Estimated by a model fitted to DFT

Compound, Symmetry, System, Method, Result
3C-SiC, F-43m, Sn on the C site paired with O on the Si site (Sn(C)–O(Si)), ML-HSE06 hybrid DFT, E_bind (isolated defects minus complex) for (O(Si)–Sn(C))^× formed from O(Si)^× + Sn(C)^× 2.58 eV
monoclinic HfO2, P21/c, C on O's site next to Mn on Hf's site, surrogate HSE06 hybrid DFT, E_bind (isolated defects minus complex) for (C(O)–Mn(Hf))^•••• formed from C(O)^•••• + Mn(Hf)^× 3.13 eV